Estimates for ideal, clean interfaces

1. MgCu2-type HfMo2(100) deposited on layered perovskite Ca3Ti2O7(100): ML-predicted r2SCAN+rVV10 (remark: this method failed a lab check: work of separation) work of separation 2.3 J/m²
2. tetragonal titanium diantimonide (112) deposited on tetragonal pentamolybdenum trisilicide (101): ML-predicted r2SCAN+rVV10 work of separation 2.9 J/m²